Predictions of a model fitted to DFT for real and hypothetical materials.

Calculations on Tb2Cu2Te (P4/mbm) with ML-r2SCAN+rVV10 yield a shear modulus of 32.7 GPa.